Machine-learning estimates, not calculations

With estimated r²SCAN, we obtain for migration of the Cr_Si–V_Si pair in 4H-SiC (P63mc) (net charge 0) a migration barrier of 5.3 eV.